crystal	symmetry	case	method	remark	result
monoclinic HfO2(11-1)/monoclinic BiO2(100)	-	-	ML-r2SCAN+rVV10 with HSE06 band edges	-	valence offset (film less substrate) -0.5 eV
BeCN2	I-4m2	interstitial H	ML-r2SCAN with HSE06 band edges	further charges may be stable	transition level above valence band (+1/0) 2.2 eV
AgSO3F	P21	N on O's site	ML-DFT-HSE06	further charges may be stable	transition level above valence band (0/-1) 1.7 eV
CaZn(CO3)2	R-3	N on O's site	ML-DFT-HSE06	further charges may be stable	transition level above valence band (0/-1) 2.8 eV
TaC2O6	Pbam	-	ML-DFT-HSE06	without LO-TO splitting	highest zone-center phonon frequency 1668 cm⁻¹
InFe2Y2	Cmmm	-	ML-DFT-r2SCAN	-	formation energy -0.2 eV per atom
CaTiIr2Si	I-4m2	-	ML-DFT-r2SCAN	-	bulk modulus 152 GPa
MgLiBrCl2	P21/m	-	ML-r2SCAN+rVV10	-	bulk modulus 26 GPa
monoclinic As2Te3(001)/tetragonal Si3Ge(110) [diamond structure (100)]	-	-	ML-r2SCAN+rVV10 with HSE06 band edges	-	valence offset (film less substrate) 0.1 eV
Ni5Cu4Pd2	P-1	-	ML-DFT-r2SCAN	-	estimated band gap 0.0 eV
amorphous silicon germanium oxide (Si0.6Ge0.4O2)	-	-	ML-DFT-r2SCAN	a learned potential made the glass	static dielectric constant 4.4
SnZrF6	P2/c	Zn replacing Zr	ML-DFT-HSE06	further charges may be stable	transition level above valence band (+1/0) 0.7 eV
LaSc(BO3)2	P-1	-	ML-r2SCANh	-	estimated band gap 6.0 eV
W7Sn8AuO32(011) surface	P1	-	ML-DFT-r2SCAN	-	surface energy 0.4 J/m²
monolayer MoSi2N4 on Ag(111)	-	-	ML-r2SCAN+rVV10 with HSE06 band edges	this method failed a lab check	electron barrier 0.1 eV
Ga2Mg2S5	P-3m1	-	ML-DFT-HSE06	-	electronic permittivity 5.0
V5InAl2	Pbam	-	ML-r2SCAN+rVV10	-	shear modulus 74 GPa
In0.8125Ga0.1875As0.6875P0.3125/GaAs1−xSbx (x = 0.9375) interface on GaAs(001)	-	-	ML-HSE06 with spin–orbit coupling	this method failed a lab check	hole barrier from the first layer into the second -0.9 eV
CdSe (cadmium selenide)	P63mc	H in an interstitial position	an ML model of the study of a defect (r2SCAN, against HSE06's band edges)	further charges may be stable	defect's formation energy in mid-gap, under the growth that favours it 1.4 eV
PdGeAs2	R-3	-	ML-DFT (LDA)	-	estimated band gap 0.0 eV
ZrTi5N4(101) surface	C2/m	-	an ML model of the study of adsorption in HSE06 (starting from r2SCAN's structures)	-	adsorption energy of H by HSE06 -1.1 eV
TaScLaNaO6(001) surface	Pc	-	ML-DFT-r2SCAN	-	surface energy 1.3 J/m²
Ca6HgAsAu5	C2/m	-	ML-DFT-r2SCAN	-	plasma frequency 3.2 eV
AlFeYSi2(11-20) surface	P3m1	-	ML-DFT-r2SCAN	-	work function 4.2 eV